At the ML-r²SCAN+SOC level, tetragonal TlBC4N4 [I41/a] shows a r2SCAN+SOC band gap of 5.4 eV. At the ML-r²SCAN+SOC level, tetragonal Ag3Ni2Ga3CeS9 [P41212] shows a r2SCAN+SOC band gap of 0.4 eV. At the ML-r²SCAN+SOC level, rhombohedral V2Mg2RaO8 [R-3] shows a r2SCAN+SOC band gap of 4.0 eV. At the ML-r²SCAN+SOC level, K2NaLi3Pb3F18 [P2/m] shows a r2SCAN+SOC band gap of 3.6 eV. According to ML-r²SCAN+SOC, orthorhombic Ba2GeS3F2 [Pnma] has a r2SCAN+SOC band gap of 3.1 eV. At the ML-r²SCAN+SOC level, tetragonal Ag5Cu6Nb5Li4Se20 [P-42m] shows a r2SCAN+SOC band gap of 1.4 eV. At the ML-r²SCAN+SOC level, monoclinic In2SrSi2O8 [P21/c] shows a r2SCAN+SOC band gap of 3.5 eV. According to ML-r²SCAN+SOC, hexagonal CuK4CsAs2 [P63/mmc] has a r2SCAN+SOC band gap of 0.7 eV. According to ML-r²SCAN+SOC, Ba6Zr6AuC2N15 [P-1] has a r2SCAN+SOC band gap of 1.2 eV. At the ML-r²SCAN+SOC level, CsPbBiCl6 [P312] shows a r2SCAN+SOC band gap of 3.0 eV. According to ML-r²SCAN+SOC, FrNaAg2Te2 [P-3m1] has a r2SCAN+SOC band gap of 0.6 eV. At the ML-r²SCAN+SOC level, CsBH4 [P42/nmc] shows a r2SCAN+SOC band gap of 6.1 eV.